Surrogate-model predictions

| Formula | Space group | Case | Functional | Remark | Result |
|---|---|---|---|---|---|
| zincblende SiGe | - | Fe_{Ge}–C_{Ge} complex, an ordered alloy | surrogate HSE06 hybrid DFT | - | E_bind for (C_{Ge}–Fe_{Ge})^× formed from C_{Ge}^× + Fe_{Ge}^× (positive if bound) 0.14 eV |
| beta-Ga2O3 | C2/m | Cu_{i}–Al_{Ga} complex | ML-estimated HSE06 hybrid DFT | shallow levels aren't counted | (-1/+1) CTL above the VBM 4.12 eV |
| HfSiO4 | I41/amd | La on Si's site next to Ta on Si's site | surrogate HSE06 hybrid DFT | - | E_bind for (La_{Si}–Ta_{Si})^• formed from La_{Si}^× + Ta_{Si}^• (positive if bound) 0.31 eV |
| zincblende BAs | - | Mo_{i} migration, q=0 | ML-estimated HSE06 hybrid DFT | - | migration barrier 2.64 eV |